Machine-learning estimates for materials that may not exist (not first-principles results)

When a Gd/diamond (100) stack is calculated with ML-r2SCAN meta-GGA, the interface energy is 2.11 J/m².
We ran ML-r2SCAN meta-GGA on a TaSn2/AlSb (110) stack and found that its interface energy is 0.91 J/m².
When an ErAs/GaN (000-1) stack is calculated with ML-r2SCAN meta-GGA, the interface energy is 1.49 J/m².
When a CoGa3/Si (100) stack, with Zn segregated at the interface is calculated with ML-r2SCAN meta-GGA, the interface energy is 0.83 J/m².
We ran ML-r2SCAN meta-GGA on a ScAu/SiGe (110) stack and found that its interface energy is 0.27 J/m².
When Cr3Ge on Ga2AsSb(001) is calculated with ML-r2SCAN meta-GGA, the interface energy is 1.68 J/m².
We ran ML-r2SCAN meta-GGA on a RhSn/AlGaN2 (000-1) stack and found that its interface energy is 2.21 J/m².
We ran ML-r2SCAN meta-GGA on PtSn4 on β-Ga2O3(001) and found that its interface energy is 1.16 J/m².
When a GdB2/GaN (000-1) stack is calculated with ML-r2SCAN meta-GGA, the interface energy is -0.11 J/m².
We ran ML-r2SCAN meta-GGA on a TaB2/Si (110) stack and found that its interface energy is 1.09 J/m².
When a WRh3/AlN (10-10) stack is calculated with ML-r2SCAN meta-GGA, the interface energy is 2.66 J/m².
When a Mg/6H-SiC (000-1) stack is calculated with ML-r2SCAN meta-GGA, the interface energy is 1.08 J/m².
We ran ML-r2SCAN meta-GGA on a MgIr2/InAlAs2 (001) stack and found that its interface energy is 0.62 J/m².
When ScNi2 on AlGaAs2(001) is calculated with ML-r2SCAN meta-GGA, the interface energy is 0.23 J/m².
We ran ML-r2SCAN meta-GGA on a TiSb2/Ga2AsSb (001) stack and found that its interface energy is 0.85 J/m².
When a Pd5B2/diamond (111) stack is calculated with ML-r2SCAN meta-GGA, the interface energy is 3.71 J/m².
When a ZrB2/InAs (100) stack is calculated with ML-r2SCAN meta-GGA, the interface energy is 1.55 J/m².
We ran ML-r2SCAN meta-GGA on a TiSi/diamond (110) stack and found that its interface energy is 3.41 J/m².
We ran ML-r2SCAN meta-GGA on Sc3RuC4 on AlGaAs2(110) and found that its interface energy is -0.04 J/m².
When a ScNi/Ga2AsP (001) stack is calculated with ML-r2SCAN meta-GGA, the interface energy is -0.72 J/m².
We ran ML-r2SCAN meta-GGA on a MoRh3/SiGe (100) stack and found that its interface energy is -0.64 J/m².
When ScNi2 on GaN(0001) is calculated with ML-r2SCAN meta-GGA, the interface energy is 0.29 J/m².
When TiRu on GaN(0001) is calculated with ML-r2SCAN meta-GGA, the interface energy is 1.88 J/m².
When MoSi2 on O-terminated diamond(001) is calculated with ML-r2SCAN meta-GGA, the interface energy is -1.45 J/m².
We ran ML-r2SCAN meta-GGA on a TiAl/AlGaN2 (0001) stack and found that its interface energy is -0.55 J/m².
We ran ML-r2SCAN meta-GGA on an YGa2/BeTe (110) stack and found that its interface energy is 0.03 J/m².
We ran ML-r2SCAN meta-GGA on a TiAl2/BAs (110) stack and found that its interface energy is 1.18 J/m².
When a CoAl/AlGaN2 (0001) stack is calculated with ML-r2SCAN meta-GGA, the interface energy is 1.76 J/m².
We ran ML-r2SCAN meta-GGA on a TaSn2/3C-SiC (100) stack and found that its interface energy is 2.08 J/m².
We ran ML-r2SCAN meta-GGA on Ta2Co on ZnTe(110) and found that its interface energy is 1.16 J/m².
When a HfNi2Ga/SiGe (100) stack is calculated with ML-r2SCAN meta-GGA, the interface energy is 0.49 J/m².
When a LaRh2/Si (110) stack, with In segregated at the interface is calculated with ML-r2SCAN meta-GGA, the interface energy is -0.63 J/m².